# Machine-learning estimates for materials that may not exist

When I in Ni at 450 K is calculated with ML-r2SCAN, the free energy of segregation to grain boundaries is -1.35 eV.